Estimates for ideal, clean interfaces

* fcc Cu(100)/1T-PdTe2(0001): estimated r²SCAN+rVV10 ideal work of separation 1.76 J/m²
* monoclinic Co2Al9(101)/orthorhombic Na2PtO2(011): estimated r²SCAN+rVV10 (remark: this method failed a lab check: work of separation) ideal work of separation 1.15 J/m²
* Pm-3m SrTl(100) on P4/nmm AgLaOS(001): estimated r²SCAN+rVV10 (remark: this method failed a lab check: work of separation) ideal work of separation 2.25 J/m²
* fluorite-type PtIn2(110)/hexagonal NiAs(10-10): estimated r²SCAN+rVV10 ideal work of separation 1.61 J/m²
* cubic NdSe(100)/fcc Au(100): estimated r²SCAN+rVV10 ideal work of separation 2.05 J/m²
* Fm-3m Co(111) on P63/m Si3N4(10-10): estimated r²SCAN+rVV10 (remark: this method failed a lab check: work of separation) ideal work of separation 2.43 J/m²
* C15 HfMo2(100)/hexagonal Ti5Si3(0001): estimated r²SCAN+rVV10 ideal work of separation 4.54 J/m²
* orthorhombic CoB(001)/C15 YNi2(111): estimated r²SCAN+rVV10 ideal work of separation 3.93 J/m²
* bcc V(110)/hexagonal Ru(10-10): estimated r²SCAN+rVV10 ideal work of separation 6.05 J/m²
* L10 MnPt(110)/trigonal AgScSe2(10-14): estimated r²SCAN+rVV10 (remark: this method failed a lab check: work of separation) ideal work of separation 1.64 J/m²
* Mo5Si3(101) (W5Si3 structure) covered by CuPd(110): estimated r²SCAN+rVV10 (remark: this method has passed no lab check, and failed one on pairs that react) ideal work of separation 3.76 J/m²
* cubic Laves phase PrPt2(110)/perovskite GdScO3(100): estimated r²SCAN+rVV10 (remark: this method failed a lab check: work of separation) ideal work of separation 1.98 J/m²
* monoclinic Ag2SiS3(001)/cubic GaN(100): estimated r²SCAN+rVV10 ideal work of separation 2.03 J/m²
* fcc Rh(110)/orthorhombic Sc2Se3(001): estimated r²SCAN+rVV10 (remark: this method failed a lab check: work of separation) ideal work of separation 2.15 J/m²
* rhombohedral KLaS2(10-14)/monoclinic ZrS3(001): estimated r²SCAN+rVV10 ideal work of separation 0.36 J/m²
* cubic RhSi(100)/cubic Mg3NF3(100): estimated r²SCAN+rVV10 (remark: this method failed a lab check: work of separation) ideal work of separation 1.02 J/m²
* BeAl2O4(101) (olivine structure) covered by RuAl(110): estimated r²SCAN+rVV10 (remark: this method failed a lab check: a work of adhesion's change between two substrates) ideal work of separation 1.55 J/m²
* hexagonal SrPd5(0001)/hexagonal GaN(10-10): estimated r²SCAN+rVV10 (remark: this method failed a lab check: work of separation) ideal work of separation 2.55 J/m²
* P63/mmc LaSeF(10-10) on Pm-3m BaZrO3(100): estimated r²SCAN+rVV10 ideal work of separation 0.91 J/m²
* orthorhombic NiGe(101)/rhombohedral CsICl2(01-12): estimated r²SCAN+rVV10 (remark: this method failed a lab check: work of separation) ideal work of separation 0.89 J/m²
* P63/mmc NbSe2(0001) on Pnma TiB(001): estimated r²SCAN+rVV10 ideal work of separation 2.27 J/m²
* rhombohedral Ga2O3(0001)/hexagonal BaAgP(0001): estimated r²SCAN+rVV10 ideal work of separation 1.28 J/m²
* Pm-3m PrHg(100) on P63mc Ru7B3(0001): estimated r²SCAN+rVV10 ideal work of separation 4.2 J/m²
* CsCl-type SmRh(110)/cubic K2PtCl6(110): estimated r²SCAN+rVV10 (remark: this method failed a lab check: work of separation) ideal work of separation 1.69 J/m²
* cubic FeCo(110)/α-SrBr2(001): estimated r²SCAN+rVV10 (remark: this method failed a lab check: work of separation) ideal work of separation 0.7 J/m²
* trigonal ZrTe2(0001)/hexagonal Ta5N6(0001): estimated r²SCAN+rVV10 ideal work of separation 1.78 J/m²
* cubic MgAu(110)/cubic La2O3(110): estimated r²SCAN+rVV10 (remark: this method failed a lab check: work of separation) ideal work of separation 0.91 J/m²
* P63/mmc Zn(0001) on Fd-3m ZrMo2(110): estimated r²SCAN+rVV10 ideal work of separation 3.35 J/m²
* fcc Au(110)/monoclinic TiO(001): estimated r²SCAN+rVV10 ideal work of separation 2.57 J/m²
* hexagonal Pt2Si3(0001)/cubic TiRu(111): estimated r²SCAN+rVV10 ideal work of separation 5.2 J/m²
* rutile IrO2(100)/TiSi2-type RuAl2(111): estimated r²SCAN+rVV10 (remark: this method failed a lab check: work of separation) ideal work of separation 3.58 J/m²
* P-3m1 SiTe2(10-10) on P-6m2 ZrTe(11-20): estimated r²SCAN+rVV10 ideal work of separation 1.65 J/m²